1. MgPd3Ga [C2/c]: ML-DFT (r2SCAN) elastic constant C13 95 GPa
2. tetragonal GaNi₅Mn₆ [P4/mmm]: ML-DFT (r2SCAN) elastic constant C13 118 GPa
3. tetragonal Mg₄Cu₃Sb₂Pd₄Au [I422]: ML-DFT (r2SCAN) elastic constant C13 90 GPa
4. Ba8IrIn2 [C2/m]: ML-DFT (r2SCAN) elastic constant C13 9 GPa